Estimated by a model fitted to DFT

compound  space group  case  theory  result
rutile GeO₂  -  zirconium-on-germanium substitution neighboring a sodium interstitial  surrogate DFT-HSE06  binding energy (energy cost of separating the pair) for Fermi energy at the valence band edge 0.11 eV
diamond cubic Si  #227  substitutional bismuth impurity neighboring a potassium interstitial  estimated DFT-HSE06  binding energy (energy cost of separating the pair) for Fermi energy at the conduction band edge 0.11 eV
monoclinic ZrO2  P21/c  Ca on Zr's site next to interstitial Ni  ML-estimated DFT-HSE06  binding energy (energy cost of separating the pair) for Ca(Zr)²⁻ + Niᵢ³⁺ → (Ca(Zr)–Niᵢ)⁺ 1.88 eV
monoclinic HfO2  P21/c  interstitial F next to interstitial Li  ML-DFT-HSE06  binding energy (energy cost of separating the pair) for neutral defects 4.83 eV